Formula & Symmetry & System & Theory & Energy required to interchange two atoms on nearby lattice sites [eV] \\
\hline
CuMg2BiS4 & I-42m & Cu and Mg on each other's sites, charge: 0 & ML-r²SCAN & 0.0 \\